Estimates, from a fitted model

For each compound: ML-estimated Debye temperature Θ_D [kelvins]; ML-estimated energy of formation [eV/atom]; ML-estimated thermal conductivity [W/m·K]; ML-estimated highest zone-centre phonon frequency [cm⁻¹]; ML-estimated atomic volume Ω [Å³/atom]
Ta0.9Zr0.1: 248 -0.04 30 189 18.6
Si0.83Bi0.17: 339 0.10 7.4 501 22
Bi2CsOs2: 137 0.10 3.1 247 29
NiPt2Sb2: 212 -0.38 20 221 17.6
Eu2Ge2O7: 386 -2.72 4.4 849 13.5
Mn2.66Rh5B1.98Si0.02: 354 -0.42 14 487 12.2
AlHg2Se4Tl: 136 -0.51 0.37 372 27
InIO: 177 -1.29 2.8 573 25